ML-r²SCAN predicts that U2O2W (I4/mmm) has a resistivity times mean free path along best axis of 17.7 ×10⁻¹⁶ Ω m².